Learned estimates of DFT results for real and hypothetical materials:

When Ca3Se2S (space group C2/c, No. 15) is calculated with ML-r²SCAN+rVV10, the Pugh's ductility index (B/G) is 1.44.

When LaRbSiS4 (space group Pnma, No. 62) is calculated with ML-r²SCAN+rVV10, the Pugh's ductility index (B/G) is 2.24.

When WSiSe4 (space group P-6m2, No. 187) is calculated with ML-r²SCAN+rVV10, the Pugh's ductility index (B/G) is 1.53.

We ran ML-DFT (r2SCAN) on Nb2NiPt2CuAl2 (space group P-4m2) and found that its Pugh's ductility index (B/G) is 5.22.

When In3NiZr8 (space group P4/mmm, No. 123) is calculated with ML-DFT (r2SCAN), the Pugh's ductility index (B/G) is 2.38.

We ran ML-DFT (r2SCAN) on Y3ScPt (space group Cmcm) and found that its Pugh's ductility index (B/G) is 2.12.

We ran ML-DFT (r2SCAN) on Mn3VNb2 (space group R-3m, No. 166) and found that its Pugh's ductility index (B/G) is 1.44.

When AuMgCa (space group Imm2, No. 44) is calculated with ML-DFT (r2SCAN), the Pugh's ductility index (B/G) is 2.68.

When In4GaLa (space group Pmma, No. 51) is calculated with ML-DFT (r2SCAN), the Pugh's ductility index (B/G) is 2.85.

We ran ML-DFT (r2SCAN) on Ag2SrZn6 (space group P-62m, No. 189) and found that its Pugh's ductility index (B/G) is 4.07.

When Bi2PrO4Cl (space group P4/mmm, No. 123) is calculated with ML-DFT (r2SCAN), the Pugh's ductility index (B/G) is 2.06.

We ran ML-DFT (r2SCAN) on Hf9W4Fe (space group Fm-3m) and found that its Pugh's ductility index (B/G) is 2.81.

When Zr3OS (space group R-3) is calculated with ML-DFT (r2SCAN), the Pugh's ductility index (B/G) is 1.93.

When SrSi2Bi2O (space group P4/mmm, No. 123) is calculated with ML-DFT (r2SCAN), the Pugh's ductility index (B/G) is 3.07.

When Ir6TiSc (space group P4/mmm, No. 123) is calculated with ML-DFT (r2SCAN), the Pugh's ductility index (B/G) is 1.90.

We ran ML-DFT (r2SCAN) on Al2C3N6 (space group R-3c, No. 167) and found that its Pugh's ductility index (B/G) is 2.06.

We ran ML-DFT (r2SCAN) on PdNi5GaAl6 (space group Pc, No. 7) and found that its Pugh's ductility index (B/G) is 2.17.

We ran ML-DFT (r2SCAN) on Tl18V2Ni5Ge3Ir2S32 (space group P4mm, No. 99) and found that its Pugh's ductility index (B/G) is 2.14.

When NbTaLiS4 (space group P3m1, No. 156) is calculated with ML-r²SCAN+rVV10, the Pugh's ductility index (B/G) is 1.59.

We ran ML-DFT (r2SCAN) on Sr2SiPRu2Pt (space group R3m, No. 160) and found that its Pugh's ductility index (B/G) is 1.89.

We ran ML-DFT (r2SCAN) on PtLaCa2O6 (space group P2_1/c, No. 14) and found that its Pugh's ductility index (B/G) is 2.82.

We ran ML-DFT (r2SCAN) on Ir2FeZn5Sr3 (space group Amm2, No. 38) and found that its Pugh's ductility index (B/G) is 2.17.

When Zr4SbZn (space group Pbcm) is calculated with ML-DFT (r2SCAN), the Pugh's ductility index (B/G) is 1.98.

When FeCs2P2O7 (space group P-42_1m, No. 113) is calculated with ML-r²SCAN+U, the Pugh's ductility index (B/G) is 2.26.